## Hf2Cu on InAlP2(001)
ML-r2SCAN results
interface energy: -0.43 J/m²

## film of Pd₂B on ZnS(110)
ML-r2SCAN results
interface energy: 1.00 J/m²

## film of ZrGa₂ on AlP(001)
ML-r2SCAN results
interface energy: 0.82 J/m²

## film of IrO₂ on Si(110)
ML-r2SCAN results
interface energy: -6.07 J/m²

## film of Ta₂AlC on diamond(110)
ML-r2SCAN results
interface energy: 3.11 J/m²

## film of Mg₅Ga₂ on SiGe(001)
ML-r2SCAN results
interface energy: 0.57 J/m²

## ScNi2Ga on H-terminated diamond(001)
ML-r2SCAN results
interface energy: 1.41 J/m²

## film of Ta₅B₆ on InGaAs₂(001)
ML-r2SCAN results
interface energy: 1.66 J/m²

## film of ScGa₃ on BP(110)
ML-r2SCAN results
interface energy: 1.15 J/m²

## film of Tb on AlAs(110)
ML-r2SCAN results
interface energy: -2.29 J/m²

## film of ErS on β-Ga₂O₃(100)
ML-r2SCAN results
interface energy: -3.24 J/m²

## film of Pd₃Sn on β-Ga₂O₃(100)
ML-r2SCAN results
interface energy: 1.64 J/m²